compound & symmetry & functional & remark & result \\
\hline
GeP2O6F2 & P-3 & ML-r2SCAN and r2SCAN+rVV10 & - & ε(0) 5.03 \\
C8H9NOS & P-1 & ML-r2SCAN+rVV10 & - & electron band mass 4.6 m_0 \\
amorphous Si37Al33Th30 oxide & - & an ML model of a learned potential & - & volumetric mass density 3.78 g/cm3 \\
LuFeSb2O6 & P-31c & ML-r2SCAN+U & - & modulus of elasticity in shear 21.2 GPa \\
MnSn2F6 & P-1 & ML-DFT-r2SCAN & - & formation energy from the elements -2.55 eV/atom \\
zinc cadmium mercury sulfide ZnCd2HgS4 & R3m & ML-r2SCAN+rVV10 & - & formation energy from the elements -0.64 eV/atom \\
Ti3Pt5 on GaN(000-1) & - & ML-DFT-r2SCAN & - & interfacial energy σ 1.50 J/m^2 \\
Rb2Ge(IO3)6 & R-3 & ML-DFT-r2SCAN & without LO-TO splitting & highest optical phonon frequency at Γ 827 cm⁻¹ \\
vanadium tungsten oxide V2WO8 & Cm & ML-DFT-r2SCAN & - & mean linear CTE at 300 K 7.4 10⁻⁶/K \\
V in Ni at 650 K & - & ML-DFT-r2SCAN & - & grain boundary segregation free energy -0.19 eV \\
amorphous Hf51La37Zr12 oxynitride with 30% N & - & ML-r2SCAN+rVV10 & a learned potential made the glass & Young's modulus 114 GPa \\
francium calcium phosphide FrCaP & P4/nmm & ML-DFT-r2SCAN & - & bulk modulus K 23.3 GPa \\